Machine-learning estimates for real and hypothetical materials (not first-principles results).

Formula, Symmetry, System, Functional, Energy to exchange two nearby atoms [eV]
LiZn(SiO3)(OH), Pmn21, "lithium–zinc anti-site defect pair, charge: 0", ML-DFT (r2SCAN), 0.87